Machine-learning estimates, not calculations

## Al(001) on LaScO3(001) (orthorhombic perovskite structure)
ML-predicted r²SCAN+rVV10 results
remark: this method failed a lab check: a work of adhesion's change between two substrates
interfacial cleavage energy: 1.53 J m⁻²